Machine-learning estimates, not calculations

ML-HSE06 gives F(O) diffusing via V(O) [+3] in TiO2 (anatase) a kinetic barrier to long-range diffusion of 1.25 eV.

ML-estimated r2SCAN predicts that migration of interstitial oxygen in SiC (F-43m) (3C, charge +2) has a kinetic barrier to long-range diffusion of 3.59 eV.